Estimates for ideal, clean interfaces

ML-r2SCAN+rVV10 gives F-43m ScPtSb(100) on F-43m YNiSb(100) a work of separation of 2.25 J/m².
ML-r2SCAN+rVV10 predicts that a film of Mg2NF(100) on GeF2(100) has a work of separation of 1.25 J/m².
ML-r2SCAN+rVV10 gives a film of MgAl2Se4(0001) on hexagonal Si3N4(0001) a work of separation of 0.44 J/m².
ML-r2SCAN+rVV10 gives a film of Sc5Ge3(10-10) on CsS(011) (remark: this method failed a lab check: work of separation) a work of separation of 1.8 J/m².
ML-r2SCAN+rVV10 gives a film of TiAl(110) on ZrW2(110) a work of separation of 4.07 J/m².
ML-r2SCAN+rVV10 predicts that a film of HfW2(100) on HfMo2(100) has a work of separation of 7.34 J/m².
ML-r2SCAN+rVV10 predicts that Ta(110) on corundum-structured In2O3(11−20) (remark: this method failed a lab check: a work of adhesion's change between two substrates) has a work of separation of 3.81 J/m².
ML-r2SCAN+rVV10 predicts that Ce(001) on Al-terminated Ti2AlN(0001) (remark: this method has passed no lab check, and failed one on pairs that react) has a work of separation of 2.43 J/m².
ML-r2SCAN+rVV10 gives a film of HgCdO2(11-1) on BiO2(11-1) a work of separation of 0.74 J/m².
ML-r2SCAN+rVV10 predicts that a film of YZn(100) on PrPt2(100) has a work of separation of 3.4 J/m².
ML-r2SCAN+rVV10 predicts that a film of PtP2(100) on MgMoN2(10-12) has a work of separation of 2.12 J/m².
ML-r2SCAN+rVV10 gives a film of NiSb2(010) on FeSi(110) (remark: this method failed a lab check: work of separation) a work of separation of 1.88 J/m².
ML-r2SCAN+rVV10 predicts that a film of Sn(101) on TaS3(10-1) has a work of separation of 0.4 J/m².
ML-r2SCAN+rVV10 predicts that a film of TmIn3(110) on Zr2N2S(0001) (remark: this method failed a lab check: work of separation) has a work of separation of 1.41 J/m².
ML-r2SCAN+rVV10 predicts that Bi(0001) on ZnO(11−20) (remark: this method failed a lab check: a work of adhesion's change between two substrates) has a work of separation of 0.53 J/m².
ML-r2SCAN+rVV10 predicts that Sr(001) on NaCl(001) (remark: this method failed a lab check: a work of adhesion's change between two substrates) has a work of separation of 0.2 J/m².